Q: What does ML-r2SCAN and r2SCAN+rVV10 give for Zn11InSiAgSe14 (Immm, no. 71)?
A: The total (electronic + ionic) dielectric constant is 17.2.

Task: estimate the ML-r²SCAN result for K2LuNpPt2S6 (P3, no. 143).
Answer: E_form -1.47 eV per atom

Q: What does ML-r²SCAN give for Ni on In2AsP(001)?
A: The interfacial energy per unit area (γ_int) is 0.31 J/m².

Task: estimate the ML-r2SCAN+rVV10 result for O/S site exchange in Te3SO8 (P-1, no. 2) (charge: 0).
Answer: energy required to interchange two atoms on nearby lattice sites 8.02 eV

Task: estimate the ML-r2SCAN+rVV10 result for a-Ga25Ge12Te63 (remark: a learned potential made the glass).
Answer: mass density 5.36 g/cm³

Q: What does ML-r²SCAN give for the (0001) surface of LiRhS2 (P-3m1) (from the bulk band edges)?
A: The ionization potential is 3.29 eV.

Task: estimate the ML-r²SCAN result for the (20-21) surface of Al3Si5Ge2Pt15 (P63/mmc).
Answer: surface energy σ 1.52 J/m²

Q: What does ML-HSE06 give for LuAl3O6 (P-31c, no. 163)?
A: The predicted energy band gap is 6.52 eV.

Task: estimate the ML-r²SCAN result for a-Hf17Te7Se59S17 (remark: a learned potential made the glass).
Answer: static relative permittivity εr 13.9

Task: estimate the ML-r2SCAN with HSE06 band edges result for Ti3AlC2 on β-Ga2O3(-201) (remark: this method failed a lab check).
Answer: barrier height ΦBn -0.36 eV

Task: estimate the ML-r2SCAN with HSE06 band edges result for a H interstitial defect in Ba8Al10O5(BO3)12 (P-1, no. 2) (defect formation energy minimized over growth conditions) (remark: further charges may be stable).
Answer: formation energy with the Fermi level at midgap 1.07 eV

Q: What does ML-r2SCAN+rVV10 give for CsErZnO3 (Cmcm) (remark: without LO-TO splitting)?
A: The top zone-centre optical mode is 631 1/cm.